{"formula": "Ge₁₆H₂₆N₂S₂", "sg": "P-1", "xc": "ML-r2SCAN + spin-orbit coupling", "r²SCAN energy gap with spin-orbit interaction [eV]": 2.12}
{"formula": "BaInTeI", "sg": "R3m", "xc": "ML-r2SCAN + spin-orbit coupling", "r²SCAN energy gap with spin-orbit interaction [eV]": 1.85}
{"formula": "Tl2CuWS4", "sg": "P21", "xc": "ML-r2SCAN + spin-orbit coupling", "r²SCAN energy gap with spin-orbit interaction [eV]": 0.78}
{"formula": "YbBeF₄", "sg": "P2₁/c", "xc": "ML-r2SCAN + spin-orbit coupling", "r²SCAN energy gap with spin-orbit interaction [eV]": 0.31}
{"formula": "Tl3NpGe2S6", "sg": "C2/m", "xc": "ML-r2SCAN + spin-orbit coupling", "r²SCAN energy gap with spin-orbit interaction [eV]": 0.59}
{"formula": "SbGaCO₆", "sg": "P-31c", "xc": "ML-r2SCAN + spin-orbit coupling", "r²SCAN energy gap with spin-orbit interaction [eV]": 2.73}
{"formula": "Cs₃Au₃Bi₂", "sg": "C2/c", "xc": "ML-r2SCAN + spin-orbit coupling", "r²SCAN energy gap with spin-orbit interaction [eV]": 1.06}
{"formula": "LiAsSiO₅", "sg": "Cm", "xc": "ML-r2SCAN + spin-orbit coupling", "r²SCAN energy gap with spin-orbit interaction [eV]": 3.97}
{"formula": "Ba₃Nb₂Zn₂Ge₄N₁₂", "sg": "P2₁", "xc": "ML-r2SCAN + spin-orbit coupling", "r²SCAN energy gap with spin-orbit interaction [eV]": 2.69}
{"formula": "NaBOS", "sg": "Pmc2₁", "xc": "ML-r2SCAN + spin-orbit coupling", "r²SCAN energy gap with spin-orbit interaction [eV]": 4.04}
{"formula": "ordered Zn₀.₇₅Cd₀.₂₅S", "sg": "I-42m", "xc": "ML-r2SCAN + spin-orbit coupling", "r²SCAN energy gap with spin-orbit interaction [eV]": 2.30}
{"formula": "KAlAsH", "sg": "P3m1", "xc": "ML-r2SCAN + spin-orbit coupling", "r²SCAN energy gap with spin-orbit interaction [eV]": 2.47}
{"formula": "MgNiPt2O6", "sg": "Cmmm", "xc": "ML-r2SCAN + spin-orbit coupling", "r²SCAN energy gap with spin-orbit interaction [eV]": 1.11}
{"formula": "LaSiP₂F", "sg": "P-6", "xc": "ML-r2SCAN + spin-orbit coupling", "r²SCAN energy gap with spin-orbit interaction [eV]": 0.94}
{"formula": "RbCdSbBr₆", "sg": "P312", "xc": "ML-r2SCAN + spin-orbit coupling", "r²SCAN energy gap with spin-orbit interaction [eV]": 2.91}
{"formula": "HfSnO₄", "sg": "I-4m2", "xc": "ML-r2SCAN + spin-orbit coupling", "r²SCAN energy gap with spin-orbit interaction [eV]": 3.89}
{"formula": "RbCeS₂F", "sg": "P2₁/m", "xc": "ML-r2SCAN + spin-orbit coupling", "r²SCAN energy gap with spin-orbit interaction [eV]": 1.24}
{"formula": "C₉H₁₄P₂O₆", "sg": "P2₁", "xc": "ML-r2SCAN + spin-orbit coupling", "r²SCAN energy gap with spin-orbit interaction [eV]": 4.84}
{"formula": "Pb₆WO₆(LaO₃)₂", "sg": "Cmcm", "xc": "ML-r2SCAN + spin-orbit coupling", "r²SCAN energy gap with spin-orbit interaction [eV]": 2.11}
{"formula": "B₆H₁₁N₇O₄", "sg": "P-1", "xc": "ML-r2SCAN + spin-orbit coupling", "r²SCAN energy gap with spin-orbit interaction [eV]": 5.21}
{"formula": "NH₄La(HPO₃)₂", "sg": "P6₃mc", "xc": "ML-r2SCAN + spin-orbit coupling", "r²SCAN energy gap with spin-orbit interaction [eV]": 5.47}
{"formula": "Ta3InAg12F30", "sg": "P1", "xc": "ML-r2SCAN + spin-orbit coupling", "r²SCAN energy gap with spin-orbit interaction [eV]": 1.84}
{"formula": "Cs₂Ca₂USe₆", "sg": "C2/m", "xc": "ML-r2SCAN + spin-orbit coupling", "r²SCAN energy gap with spin-orbit interaction [eV]": 0.84}
{"formula": "Sr₂PbO₂Se₂", "sg": "C2/m", "xc": "ML-r2SCAN + spin-orbit coupling", "r²SCAN energy gap with spin-orbit interaction [eV]": 1.55}